ML-r2SCAN+rVV10 gives K₂EuSiSe₅ [P2₁/c] (evaluated at temperature T = 300 K) an isotopically pure lattice thermal conductivity of 0.48 W/(m K).

ML-DFT-r2SCAN gives La3BiO6 [I213] (temperature: 300) a mean lattice thermal conductivity with one isotope of each element at 300 K by the Boltzmann equation in r2SCAN of 1.70 W/(m K).